# A fitted model's guesses (not first-principles results)

ML-r2SCAN+rVV10 gives an Ag(100) [Fm3̄m]/MoSe₂(0001) [P6₃/mmc] junction (remark: this method failed a lab check) an ideal work of separation (W_sep) of 0.76 J/m2.
ML-r2SCAN+rVV10 gives a ScNi₂(100) [Fd3̄m]/ZnS(100) [F4̄3m] junction (remark: this method failed a lab check) an ideal work of separation (W_sep) of 2.76 J/m2.
ML-r2SCAN+rVV10 gives a ZnTe(100) [F4̄3m]/BN(0001) [P6₃/mmc] junction (remark: this method failed a lab check) an ideal work of separation (W_sep) of 0.29 J/m2.
ML-r2SCAN+rVV10 gives an InGaP₂(100) [P4̄m2] [zincblende (110)]/SrTiO₃(100) [Pm3̄m] junction (remark: this method failed a lab check) an ideal work of separation (W_sep) of 0.75 J/m2.